Si0.21875Ge0.71875Sn0.0625–In0.3125Al0.6875As0.375P0.625 heterointerface, (001) orientation, at the in-plane lattice constant of Si by ML-HSE06+SOC (remark: this method failed a lab check) -> electron barrier from the first layer into the second -0.07 eV